Predictions of a model fitted to DFT for known or invented materials:

ML-r²SCAN predicts that ordered Mg$_{0.5}$Zn$_{1.5}$Sb (P4/mmm) has a plasma frequency ω$_{p}$ of 3.79 eV.
ML-r²SCAN gives SnTiSb (Fmmm) a shear modulus μ of 56 GPa.
ML-r²SCAN gives RbScW$_{2}$O$_{6}$ (R$\bar{3}$) a bulk modulus K of 75 GPa.
ML-r²SCAN gives BaGe$_{6}$O$_{3}$ (P6$_{3}$/mmc) a shear modulus μ of 46.1 GPa.
ML-r2SCAN+rVV10 predicts that a film of BiOF(001) (P4/nmm) on WS$_{2}$(0001) (P6$_{3}$/mmc) (remark: this method failed a lab check) has a work of separation of 0.31 J/m^2.
ML-r2SCAN+rVV10 with HSE06 band edges gives RuO$_{2}$(110) (P4$_{2}$/mnm) deposited on RbIO$_{3}$(11$\bar{2}$0) (R3m) (remark: this method failed a lab check) a barrier height Φ$_{Bn}$ of 1.59 eV.
ML-r2SCAN+rVV10 with HSE06 band edges predicts that Sn on Sb's site in Mg3Sb2 (P-3m1) (in the growth that favours it most) (remark: further charges may be stable) has an E$_{form}$ (E$_{F}$ at midgap) of 0.47 eV.
ML-r2SCAN+rVV10 with HSE06 band edges predicts that SrHBr(001) (P4/nmm) on a SnNb$_{2}$O$_{6}$(001) (C2/c) substrate has a valence band step from the substrate to the film of 0.04 eV.
ML-r²SCAN predicts that TaLuO$_{4}$ (C2/c) (remark: without LO-TO splitting) has a highest optical phonon frequency at Γ of 814 cm-1.
ML-r2SCAN+rVV10 with HSE06 band edges gives a v$_{P}$ center in CdK$_{4}$Rb$_{2}$P$_{2}$Te (P4/mmm) (growth conditions most conducive to defect formation) (remark: further charges may be stable) an E$_{form}$ (E$_{F}$ at midgap) of 0.60 eV.
ML-r²SCAN gives InCr5Se8 (F-43m) a shear modulus μ of 26.9 GPa.
an ML model of a dielectric-dependent hybrid with spin–orbit coupling gives Sr₀.₅Pb₀.₅SnO₃/BiAl₀.₅Y₀.₅O₃ on a (001) SrZr₀.₂₅Sn₀.₇₅O₃ substrate (remark: this method failed a lab check) a conduction band step from the first layer to the second layer of 0.34 eV.
ML-HSE06 gives GeSiTeS glass (atomic ratio Ge:Si:Te:S = 41:13:20:26) (remark: a learned potential made the glass) an estimated bandgap without tail states of 1.68 eV.
ML-r2SCAN+rVV10 predicts that Te–Nb–Ta–O glass (17.7 at.% Te, 11.5 at.% Nb, 1.9 at.% Ta and 68.9 at.% O) (remark: a learned potential made the glass) has a Young's modulus of 57 GPa.
ML-r²SCAN predicts that the Ta$_{2}$CaN$_{2}$ (01$\bar{1}$5) surface (R$\bar{3}$m) has a γ$_{surf}$ of 1.42 J/m^2.
ML-r²SCAN gives CdTa deposited on HfO$_{2}$ (remark: a learned potential made the glass; this method failed a lab check) an EWF of 3.70 eV.